Learned estimates of DFT results for possibly hypothetical materials (not simulated directly)

formula, space group, case, method, remark, result
NbC on InAlP2(001), -, -, ML-r²SCAN with HSE06 band edges, this method failed a lab check, electron injection barrier 0.99 eV
Nd24C2O35, P-1, -, ML-HSE06, 4f levels left out, estimated Eg 4.42 eV
BiGeTe2, No. 166, -, ML-HSE06, -, estimated Eg 0.00 eV
"ZnSTe (Te content 37.5%)/silicon, strained to AlAs (001)", -, -, ML-HSE06 + SOC, this method failed a lab check, CBO (Si relative to ZnS0.625Te0.375) -0.73 eV
Si7Sn, No. 215, "silicon vacancy (v_{Si}) diffusion, path: the easiest", ML-r²SCAN on a learned potential's paths, -, E_mig 0.39 eV
amorphous Ga33As28Se39, -, -, ML-r²SCAN+rVV10, a learned potential made the glass, Young's modulus E 40.0 GPa
film of trimolybdenum silicide (111) (Pm-3n) on thallium monoselenide (211) (I4/mcm), -, -, ML-r²SCAN+rVV10, this method failed a lab check, W_sep 2.84 J/m^2
KNaSr2Ti2Ta2N8, No. 99, -, ML-HSE06, -, estimated Eg 1.39 eV
film of tungsten(100) (Pm-3n) on lead selenide (100) (Fm-3m), -, -, ML-r²SCAN+rVV10, this method failed a lab check, W_sep 2.32 J/m^2
V2Bi26Au2O45, No. 63, -, ML-r2SCAN, without LO-TO splitting, highest phonon wavenumber at q = 0 (without LO–TO splitting) 771 cm^-1
amorphous B51H29C14N6 at 2.484 g/cm³, -, -, ML-r2SCAN, a learned potential made the glass, εs 10.8
"Al0.0625Ga0.9375As0.5Sb0.5/Zn0.125Cd0.6875Mg0.1875Se, strained to InP (110)", -, -, ML-HSE06 + SOC, this method failed a lab check, CBO (Zn0.125Cd0.6875Mg0.1875Se relative to Al0.0625Ga0.9375As0.5Sb0.5) -0.34 eV
Li3CaFe2(PO4)3, No. 167, -, "ML-HSE06, on the structure from r²SCAN+U", -, ion-clamped dielectric constant 2.84
film of tantalum phosphide (001) (I41md) on calcium oxide (100) (Fm-3m), -, -, ML-r²SCAN+rVV10, this method failed a lab check, W_sep 1.32 J/m^2
SrRu3Rh4S9, No. 160, -, ML-r²SCAN+rVV10, -, bulk modulus K 126 GPa
(105)-oriented LaPdRuAs2 surface, No. 119, -, ML-r2SCAN, -, surface energy σ 0.81 J/m^2